Q: What does ML-r2SCAN meta-GGA give for TlRbF$_{4}$ in Immm?
A: The ionic permittivity is 5.5.

Q: What does ML-r2SCAN meta-GGA give for Ba$_{4}$AsPO in P2$_{1}$?
A: The ionic permittivity is 21.0.

Task: estimate the ML-r2SCAN meta-GGA result for Mo2NbScLi2O11 in P2/c, no. 13.
Answer: ionic permittivity 18.5

Task: estimate the ML-r²SCAN and r²SCAN+rVV10 result for Cs$_{4}$Bi$_{3}$HO$_{7}$ in P1.
Answer: ionic permittivity 7.1

Task: estimate the ML-r²SCAN+U and HSE06 result for PuOBr in P1.
Answer: ionic permittivity 9.0

Q: What does ML-r2SCAN meta-GGA give for SiVO$_{4}$ in P2/c?
A: The ionic permittivity is 13.9.

Task: estimate the ML-r2SCAN meta-GGA result for MgCd$_{2}$CrN$_{4}$ in Pmn2$_{1}$.
Answer: ionic permittivity 6.8

Task: estimate the ML-r2SCAN meta-GGA result for LaTaO$_{4}$ in C2/c.
Answer: ionic permittivity 17.8

Task: estimate the ML-r²SCAN+rVV10 and HSE06 result for Y2RaS4 in Pnma, no. 62.
Answer: ionic permittivity 8.5

Q: What does ML-r2SCAN meta-GGA give for Zn3Sn2O7 in Cmc21?
A: The ionic permittivity is 12.0.

Q: What does ML-r²SCAN+U and HSE06 give for MgSrSiO$_{4}$ in Pnma?
A: The ionic permittivity is 5.7.

Task: estimate the ML-r²SCAN+U and HSE06 result for V$_{2}$MoGeO$_{6}$ in P1.
Answer: ionic permittivity 10.7

Q: What does ML-r2SCAN meta-GGA give for LaS2 in Pa-3?
A: The ionic permittivity is 9.8.

Q: What does ML-r²SCAN and HSE06 give for Li4ScCr3Se8 in P4/m?
A: The ionic permittivity is 9.7.

Q: What does ML-r2SCAN meta-GGA give for CaHfN$_{2}$ in P4/nmm?
A: The ionic permittivity is 20.9.

Task: estimate the ML-r²SCAN and r²SCAN+rVV10 result for LiH$_{33}$PbC$_{21}$N$_{6}$ in P$\bar{1}$.
Answer: ionic permittivity 1.18

Q: What does ML-r2SCAN meta-GGA give for Gd$_{2}$Y$_{2}$B$_{4}$TeO$_{13}$ in P2$_{1}$/c?
A: The ionic permittivity is 8.9.

Task: estimate the ML-r²SCAN+U and HSE06 result for MnCo2Ag2Te4O17 in P1.
Answer: ionic permittivity 6.6

Q: What does ML-r²SCAN+U and HSE06 give for LaCrWO6 in P-31c?
A: The ionic permittivity is 21.4.

Task: estimate the ML-r²SCAN and r²SCAN+rVV10 result for RbSeH in P21/m.
Answer: ionic permittivity 2.60

Q: What does ML-r²SCAN and r²SCAN+rVV10 give for Li$_{2}$HgGeTe$_{3}$S in Cm?
A: The ionic permittivity is 4.57.

Q: What does ML-r2SCAN meta-GGA give for Ga$_{2}$SiO$_{5}$ in C2/c?
A: The ionic permittivity is 8.5.

Task: estimate the ML-r²SCAN and r²SCAN+rVV10 result for K4Rb2Hf3I18 in Cm.
Answer: ionic permittivity 3.79

Task: estimate the ML-r²SCAN and r²SCAN+rVV10 result for Ca$_{3}$Se$_{2}$S in P$\bar{3}$m1.
Answer: ionic permittivity 5.8

Task: estimate the ML-r²SCAN and r²SCAN+rVV10 result for RbSbP$_{2}$S$_{6}$ in P2$_{1}$.
Answer: ionic permittivity 6.8

Q: What does ML-r2SCAN meta-GGA give for KRhIO$_{6}$ in P312?
A: The ionic permittivity is 3.67.

Task: estimate the ML-r2SCAN meta-GGA result for KZnPO4 in P21.
Answer: ionic permittivity 3.91

Q: What does ML-r2SCAN meta-GGA give for Na$_{2}$SeO$_{4}$ in P2$_{1}$/c?
A: The ionic permittivity is 3.76.

Q: What does ML-r²SCAN and r²SCAN+rVV10 give for Al4Se3S3 in Imm2?
A: The ionic permittivity is 2.79.

Task: estimate the ML-r²SCAN and r²SCAN+rVV10 result for ordered Ga$_{0.5}$In$_{0.5}$Sb in P$\bar{4}$m2.
Answer: ionic permittivity 1.83

Q: What does ML-r2SCAN meta-GGA give for Sc$_{2}$AgCuO$_{2}$Te$_{2}$ in P$\bar{4}$m2?
A: The ionic permittivity is 20.8.

Task: estimate the ML-r2SCAN meta-GGA result for TiHg$_{3}$O$_{8}$ in Immm.
Answer: ionic permittivity 15.7